ML estimates (not calculations):

Compound, Symmetry, Theory, ν
tetragonal Ag₄Sn, "I4/m, #87", ML-DFT (r2SCAN), 0.388